According to ML-r2SCAN+U shifted to the HSE06 gap, MgNiPtO4 in Imma has a birefringence at long wavelengths of 0.118.
At the ML-r2SCAN+rVV10 level, Rb2NiTaS4 in Fddd, No. 70 (at T = 300 K) shows a lattice thermal conductivity of 1.01 W/(m K).
At the ML-DFT-r2SCAN level, Ca2Ti3TlFe4SiSn3 in P-4m2, No. 115 shows a rms Fermi velocity of 2.69 ×10⁵ m/s.
According to ML-DFT-r2SCAN, Ni2SrO4 in I41/a, No. 88 has an elastic constant (C33) of 227 GPa.
According to ML-DFT-r2SCAN, Au2YAl in P63/mmc, No. 194 has a width of hyperbolic range of 0.000 eV.
According to ML-DFT-r2SCAN, ScZr2As2 in P4/mbm has a cohesive energy of 5.40 eV/atom.
At the ML-DFT-r2SCAN level, HfF4 in P-1 (at 300 K) shows a heat capacity weighted anharmonic linewidth percent of frequency of 3.15.
At the ML-DFT-r2SCAN level, ScMnAl8Pd3Ru3 in P1, No. 1 shows a plasmonic quality −ε1/ε2 at 633 nm of 0.04.
According to ML-DFT-r2SCAN, V3Mn2Cr in Cmmm has a resistivity times mean free path along best axis of 11.2 ×10⁻¹⁶ Ω m².
According to ML-r2SCAN shifted to the HSE06 gap with spin–orbit coupling, Cs3NpTl3Ru3F21 in Imm2, No. 44 has an onset of direct absorption at 10 per μm of 3.93 eV.
According to ML-DFT-r2SCAN, Li2Mg4Ga6Sn3 in C2/m has a density of 4.75 g/cm³.
According to ML-r2SCAN+rVV10, Ba3Zn2Sn2Sb2 in R3, No. 146 has a Poisson ratio of 0.260.